{"formula": "TiAuGa2", "sg": "Cmcm", "xc": "ML-r²SCAN, quasi-harmonic to first order", "mean linear thermal expansion coefficient at 300 K from r2SCAN [ppm/°C]": 14.2}
{"formula": "GaRh2O", "sg": "Cmcm", "xc": "ML-r²SCAN, quasi-harmonic to first order", "mean linear thermal expansion coefficient at 300 K from r2SCAN [ppm/°C]": 9.4}
{"formula": "Ta9InC4Se9", "sg": "P4mm", "xc": "ML-r2SCAN meta-GGA", "direction-averaged coefficient of linear thermal expansion (CLTE) at 300 K [ppm/°C]": 9.6}
{"formula": "TiTa2Cu2", "sg": "P4/mbm", "xc": "ML-r²SCAN, quasi-harmonic to first order", "mean linear thermal expansion coefficient at 300 K from r2SCAN [ppm/°C]": 8.0}
{"formula": "CdH10C8O12", "sg": "P-1", "xc": "ML-r²SCAN, quasi-harmonic to first order", "mean linear thermal expansion coefficient at 300 K from r2SCAN [ppm/°C]": 15.1}
{"formula": "stannite Cu2HgSnTe4", "xc": "ML-r²SCAN+rVV10", "direction-averaged coefficient of linear thermal expansion (CLTE) at 300 K [ppm/°C]": 9.0}
{"formula": "BeZnTe2", "sg": "P-4m2", "xc": "ML-r²SCAN+rVV10, quasi-harmonic to first order", "mean linear thermal expansion coefficient at 300 K from r2SCAN [ppm/°C]": 8.3}
{"formula": "Cs2K2Ba5O7", "sg": "P-3m1", "xc": "ML-r²SCAN+rVV10, quasi-harmonic to first order", "mean linear thermal expansion coefficient at 300 K from r2SCAN [ppm/°C]": 19.7}
{"formula": "Ga2AlSn", "sg": "R-3m", "xc": "ML-r²SCAN, quasi-harmonic to first order", "mean linear thermal expansion coefficient at 300 K from r2SCAN [ppm/°C]": 20.6}
{"formula": "Y2BiTeAsP", "sg": "Pnma", "xc": "ML-r²SCAN+rVV10, quasi-harmonic to first order", "mean linear thermal expansion coefficient at 300 K from r2SCAN [ppm/°C]": 12.0}
{"formula": "ZrSiS", "sg": "P4/nmm", "xc": "ML-r²SCAN+rVV10, quasi-harmonic to first order", "mean linear thermal expansion coefficient at 300 K from r2SCAN [ppm/°C]": 9.1}
{"formula": "HfC", "sg": "Fm-3m", "xc": "ML-r²SCAN, quasi-harmonic to first order", "mean linear thermal expansion coefficient at 300 K from r2SCAN [ppm/°C]": 5.4}
{"formula": "YWMn4", "sg": "Pbam", "xc": "ML-r²SCAN, quasi-harmonic to first order", "mean linear thermal expansion coefficient at 300 K from r2SCAN [ppm/°C]": 11.6}
{"formula": "Sc8Ti15W2N40F15", "sg": "Pnma", "xc": "ML-r2SCAN meta-GGA", "direction-averaged coefficient of linear thermal expansion (CLTE) at 300 K [ppm/°C]": 6.7}
{"formula": "Fe7Ga", "sg": "Im-3m", "xc": "ML-r²SCAN, quasi-harmonic to first order", "mean linear thermal expansion coefficient at 300 K from r2SCAN [ppm/°C]": 11.7}
{"formula": "Mg5AgAu4", "sg": "Cmcm", "xc": "ML-r²SCAN, quasi-harmonic to first order", "mean linear thermal expansion coefficient at 300 K from r2SCAN [ppm/°C]": 18.8}
{"formula": "K2SnGe3Au4", "sg": "I4/mmm", "xc": "ML-r2SCAN meta-GGA", "direction-averaged coefficient of linear thermal expansion (CLTE) at 300 K [ppm/°C]": 21.6}
{"formula": "BaTi6O13", "sg": "P-1", "xc": "ML-r2SCAN meta-GGA", "direction-averaged coefficient of linear thermal expansion (CLTE) at 300 K [ppm/°C]": 8.8}
{"formula": "Ti4Cr6BiSe17", "sg": "R3m", "xc": "ML-r²SCAN, quasi-harmonic to first order", "mean linear thermal expansion coefficient at 300 K from r2SCAN [ppm/°C]": 10.7}
{"formula": "LaY7Ti8", "sg": "Ibam", "xc": "ML-r2SCAN meta-GGA", "direction-averaged coefficient of linear thermal expansion (CLTE) at 300 K [ppm/°C]": 9.4}
{"formula": "PbSi3O7", "sg": "P1", "xc": "ML-r2SCAN meta-GGA", "direction-averaged coefficient of linear thermal expansion (CLTE) at 300 K [ppm/°C]": 6.0}
{"formula": "Na8TaNb7O24", "sg": "R3", "xc": "ML-r2SCAN meta-GGA", "direction-averaged coefficient of linear thermal expansion (CLTE) at 300 K [ppm/°C]": 13.0}
{"formula": "Nb3GaC", "sg": "Cmcm", "xc": "ML-r²SCAN, quasi-harmonic to first order", "mean linear thermal expansion coefficient at 300 K from r2SCAN [ppm/°C]": 6.2}
{"formula": "HgAsP", "sg": "P1", "xc": "ML-r²SCAN+rVV10", "direction-averaged coefficient of linear thermal expansion (CLTE) at 300 K [ppm/°C]": 15.6}